1. interface of Al0.25In0.75As with InP0.375As0.625, (110) orientation, at the in-plane lattice constant of InAs: ML-HSE06 + spin-orbit coupling (remark: this method failed a lab check) conduction band step from In0.75Al0.25As to InAs0.625P0.375 -0.1 eV
2. interface of ZnS0.1875Se0.3125Te0.5 with Al0.5Ga0.5As0.8125Sb0.1875, (001) orientation, at the in-plane lattice constant of InP: ML-HSE06 + spin-orbit coupling (remark: this method failed a lab check) conduction band step from ZnS0.1875Se0.3125Te0.5 to Al0.5Ga0.5As0.8125Sb0.1875 -0.1 eV
3. interface of AlSb0.5As0.5 with Ga0.25Al0.75As, (001) orientation, at the in-plane lattice constant of GaAs: ML-HSE06 + spin-orbit coupling (remark: this method failed a lab check) conduction band step from AlAs0.5Sb0.5 to Al0.75Ga0.25As 0.2 eV
4. interface of Ge0.28125Si0.71875 with Si0.75Ge0.21875Sn0.03125, (001) orientation, at the in-plane lattice constant of Ge: ML-HSE06 + spin-orbit coupling (remark: this method failed a lab check) conduction band step from Si0.71875Ge0.28125 to Si0.75Ge0.21875Sn0.03125 0.0 eV
5. interface of In0.3125Ga0.6875As0.25Sb0.75 with Mg0.5Cd0.5S, (110) orientation, at the in-plane lattice constant of GaAs: ML-HSE06 + spin-orbit coupling (remark: this method failed a lab check) conduction band step from In0.3125Ga0.6875As0.25Sb0.75 to Cd0.5Mg0.5S 0.2 eV
6. interface of Si0.09375Ge0.84375Sn0.0625 with Ge0.9375Si0.0625, (001) orientation, at the in-plane lattice constant of Si0.1875Ge0.8125: ML-HSE06 + spin-orbit coupling (remark: this method failed a lab check) conduction band step from Si0.09375Ge0.84375Sn0.0625 to Si0.0625Ge0.9375 0.0 eV
7. interface of Cd0.8125Hg0.1875Se with Ga0.125In0.875As, (001) orientation, at the in-plane lattice constant of InP: ML-HSE06 + spin-orbit coupling (remark: this method failed a lab check) conduction band step from Hg0.1875Cd0.8125Se to In0.875Ga0.125As 0.1 eV
8. interface of Al0.0625In0.9375P with Al0.1875Ga0.8125As0.875P0.125, (001) orientation, at the in-plane lattice constant of InP: ML-HSE06 + spin-orbit coupling (remark: this method failed a lab check) conduction band step from In0.9375Al0.0625P to Al0.1875Ga0.8125As0.875P0.125 0.0 eV